Surrogate-model predictions

Within surrogate r²SCAN, diffusion of the W_Al-v_Al complex in θ-Al2O3 (C2/m) (neutral) is found to have a migration barrier of 3.29 eV.